Estimates, from a fitted model

# ML-estimated ion-clamped dielectric constant; ML-estimated band gap energy [eV]
Cr2Fe0.05Hg0.95S4 | 8.4, 1.31
Li4LaTmS5 | 5.2, 2.95
monoclinic MnGeTeCu2Se3 [Cm] | 9.9, 1.29
BaNi3Ti4O12 | 5.3, 2.33
Nd2Re2W2O13 | 5.2, 1.42
Rb3Ga2I9 | 3.73, 2.48
CaCo6Mn3O13 | 6.2, 1.35
Cs6NiSe4 [P63mc] | 3.91, 1.52
HF2 [Fm-3m] | 2.09, 6.39
YbH3 | 7.3, 1.81
AlO | 3.86, 3.61
La1.2Ca0.8C2.946 | 8.6, 1.00
Gd2CaSe3.45S0.55 | 6.7, 2.26
Na2IF7 | 2.05, 5.09
Rb3Sr2Br7 | 2.61, 6.30
InWBrO4 | 3.56, 3.54